# Approximate values from a learned model (not first-principles results)

ML-DFT (r2SCAN) run on Rh4Mg3Ga [P4/mmm, tetragonal] finished: elastic tensor component C11 = 253 GPa
ML-DFT (r2SCAN) run on Ga4Sc5 [C2/m, monoclinic] finished: elastic tensor component C13 = 42 GPa
ML-DFT (r2SCAN) run on IrNi3 [Imm2, orthorhombic] finished: interband imaginary permittivity ε″ at 1.5 eV = 42.6
ML-r²SCAN shifted to the HSE06 gap run on ZnBaCl2F2 [Cmc21, orthorhombic] finished: refractive index n in the crystallographic c direction at λ = 589 nm = 1.70
ML-DFT (r2SCAN) run on VHf6As2 [P-62m, hexagonal] finished: volume-normalized absorption cross section of a small nanosphere in water (700–1350 nm) = 4.00 μm²/μm³
ML-DFT (r2SCAN) run on La6ScMnGe6Ru10 [P2] finished: interband imaginary permittivity ε″ at 3 eV = 17.0
ML-DD-r²SCANH with spin-orbit coupling run on Lu3P5O12 [I-43m, cubic] finished: bandgap difference (lowest direct − fundamental, DD-r2SCANH) = 0.015 eV
ML-r²SCAN+rVV10 run on BiHgNiY6Se5O2 [I4/mmm, tetragonal] finished: Drude plasma energy (maximum over directions) = 3.31 eV
ML-DFT (r2SCAN) run on Zn6Mo [C2/m, monoclinic] finished: N(EF) with SOC = 0.322 per eV per atom
ML-r²SCAN+rVV10 run on amorphous Ga42Sn35In23 oxide (remark: a learned potential made the glass) finished: mean nearest-neighbour bond distance = 2.027 Å
ML-DFT (r2SCAN) run on Zr4ScN3 [P63/mmc, hexagonal] finished: real part of the dielectric constant at a wavelength of 633 nm = -2.4
ML-DFT (r2SCAN) run on FeErBa2O6 [P21/c, monoclinic] (remark: 4f levels left out) finished: estimated ∂Eg/∂(ln V) = -4.88 eV